Estimates, from a fitted model

For each compound: ML-estimated volume per atom V₀ [Å³ per atom]; ML-estimated highest Raman-active frequency [cm⁻¹]
BaY₃O₆ | 14.98 638
Li₇H₅BrN₂F | 10.91 2210
K₂NbAgSe₄ | 30.4 308
MnInCo₂ | 13.56 246
SrGd₂Ge₃Si₂O₁₄ | 12.80 995
Hf2TiN2 | 12.95 574
CsCoBr₄ (space group I4̄c2, tetragonal) | 34.6 248
Rb₃ScP₂O₈ (space group P3̄, trigonal) | 15.09 1097
AgPt₂Se₃ | 20.4 220
B₂₁H₁₂ISb₂ | 12.18 2928
BaTi(PS₄)₂ | 24.1 612
Ca₂AgBrO₂ | 19.39 540
TlP6O7N3H2 | 14.21 2016
AlP₂C₁₂O₆ | 15.40 2245
Ce11Ge6Ru4 | 24.7 221
Li₂Sr₅Hg₃Mo₃O₁₈ | 14.45 874